Machine-learning estimates for real and hypothetical materials (not calculations).

U2Ge3Te in Pnnm, No. 58
functional: ML-r2SCAN+rVV10
mean atomic volume: 23 A^3/atom

ZnCdMg2Se4 in I-42m, No. 121, manganese on the magnesium site (MnMg), under the most favorable growth conditions for the defect
functional: ML-r2SCAN+rVV10 with HSE06 band edges
remark: further charges may be stable
energy of formation for net charge -1 with the electron chemical potential at the VBM: 3.6 eV

CuF2 in Pna21
functional: ML-r2SCAN+rVV10
phonon free energy at 200 K: 35 meV atom⁻¹

AlCa2SbO6 in P2_1/c, No. 14
functional: ML-r2SCAN with spin–orbit coupling
valence-band spin-splitting constant: 0.000 eV Å

Cs2P2O6 in Immm
functional: ML-r2SCAN+rVV10
bulk-to-shear modulus ratio: 2.3

CuPdNi3 in P2_1/m, No. 11
functional: ML-r²SCAN
spin polarization at E_F: -72 %

CdHgMg2S4 in I-42m, No. 121, tungsten on the magnesium site (WMg)
functional: ML-HSE
remark: further charges may be stable
donor ionization energy (+/0): 0.4 eV

AlVPd2 in P4/mmm, No. 123
functional: ML-r²SCAN
product of resistivity and electron mean free path along the most favourable axis: 15 ×10⁻¹⁶ Ω m²